README: all listed values are machine-learned estimates of what the stated method would give and should not be cited as calculations or measurements. Some random noise has been added.

Method: ML-predicted r2SCAN; property: interface segregation energy; structure: an interface between Nb3Au2 and SiGe(110) containing Bi on the Si sublattice (remark: an idealized interface); value: -1.4 eV.
Our ML-predicted HSE06 estimate of the pair binding energy for interstitial Pt immediately neighbouring Nb at a site normally held by Si in SiGe (F-43m) (remark: all defects neutral) is about 2.48 eV.
Result for a single Na atom replacing Zn with Ru at an interstitial site as its nearest neighbour in zinc-blende ZnS, ML-predicted HSE06 level, binding energy (cost of moving the two defects far apart, all species neutral): 3.7 eV.
Our ML-predicted r2SCAN+rVV10 estimate of the work of separation for the interface between Tl(0001) and CoSi(001) (FeSi structure) containing 2.1e14 atoms/cm² of B (remark: this method has passed no lab check, and failed one on pairs that react) is 1.63 J/m².
[ML-predicted r2SCAN] The work of separation for Cu(001) on ζ-Fe2N-type Mo2C(111) with N at a dose of 8.2e14 cm^-2 where the two meet (remark: not checked against measurements) is 1.7 J/m2.
The ML-predicted r2SCAN number for the bulk-to-interface segregation energy of the Yb (fcc)/SiGe(001) heterointerface hosting an interstitial Ta atom (remark: an idealized interface) is about -1.22 eV.
Checked the ML-predicted r2SCAN dopant segregation energy (best interface site relative to the semiconductor interior, negative if the interface is preferred) for C at a site normally held by Si at the Si(001) face beneath a layer of amorphous La2O3 (remark: an idealized interface; a learned potential made the glass) and got -1.3 eV.
ML-predicted HSE06 predicts the total neutral-cluster binding energy for the dopant-decorated vacancy Ge3TeV in Si (Fd-3m) to be 4.1 eV.
ML-predicted HSE06 pair binding energy (energy of the isolated neutral defects minus that of the neutral pair) for the Ga_Ca substitutional defect next to an extra F atom between lattice sites in CaF2 (Fm-3m): 6.8 eV.
The predicted binding energy for a defect pair in orthorhombic Si2N2O with a single Al interstitial next to In at a site normally held by N (remark: all defects neutral), using ML-predicted HSE06, is 3.44 eV.
With exchange and correlation described by ML-predicted HSE06, the trap binding energy (last interstitial only, all species neutral, positive if trapped) for the complex formed when interstitial Mn joins a vacancy decorated with one Zn on adjacent substitutional sites in silicon is 2.79 eV.
